Predictions of a model fitted to DFT for known or invented materials (not first-principles results)

monolayer WSi2N4 on TiS2 by ML-r2SCAN+rVV10 → unrelaxed work of separation W_sep 0.30 J m-2
a-Te0.72W0.22Nb0.06O2.25 by ML-r2SCAN+rVV10 (remark: a learned potential made the glass) → density 5.81 g/cc
η′-Cu6Sn5(110)/trigonal Ge2Sb2Te5(0001) by ML-r2SCAN+rVV10 with HSE06 band edges (remark: this method failed a lab check) → n-type Schottky barrier 0.03 eV
C9H7AgBF4N7 (#11) by ML-r2SCAN+rVV10 → mh* 4.6 m0
SnBaP2 (#15) by ML-r2SCAN, without spin-orbit coupling, over all directions → electron effective mass m* 0.49 m0
Be3Si/amorphous HfSiO4 interface by ML-r²SCAN (remark: a learned potential made the glass) → unrelaxed work of separation 2.00 J m-2
amorphous SiO2/HfO2 with a mixed-oxide dipole layer (75% Gd, 25% La) by ML-r²SCAN (remark: a learned potential made the glass; this method failed a lab check; the HfO2 is largely crystalline) → ΔVth -0.506 V
I-42d AgGaTe2(110) on P-4m2 Ga2AsP(112) [zincblende (110)] by ML-r2SCAN+rVV10 with HSE06 band edges → valence band offset of AgGaTe2 with respect to Ga2AsP 0.08 eV
FePt3Ga3 (R3m), (01-18) surface by ML-r²SCAN → surface energy 1.21 J m-2
V3Pd on Ge(001) by ML-r²SCAN → interface energy per unit area 0.54 J m-2
YInO3/AgNb0.5Ta0.5O3 heterostructure on a (001) KTaO3 substrate by an ML model of a dielectric-dependent hybrid+SOC (remark: this method failed a lab check) → valence band offset of YInO3 with respect to AgTa0.5Nb0.5O3 -0.60 eV
BL NbSeS by ML-r2SCAN+rVV10 (remark: this method failed a lab check) → work of adhesion 0.370 J m-2